# Machine-learning estimates for real and hypothetical materials (not simulated directly)

Calculations on the CaTiO$_{3}$/LaScO$_{3}$ heterojunction on a (001) LaInO$_{3}$ substrate with an ML model of a dielectric-dependent hybrid+SOC (remark: this method failed a lab check) yield a VBO (first layer relative to the second layer) of 0.31 eV.
Calculations on CaSi on GaAs(001) with ML-r²SCAN yield a specific interfacial energy of -0.55 J m⁻².
With ML-HSE, we obtain for a (001) slab of Zn$_{2}$SrSi$_{2}$O$_{7}$ in Cmcm, #63 (from the bulk band edges) an ionization potential of 7.04 eV.
Calculations on monolayer HfSe2 on In(101) with ML-r2SCAN+rVV10 yield a work per unit area to rigidly separate the interface of 0.48 J m⁻².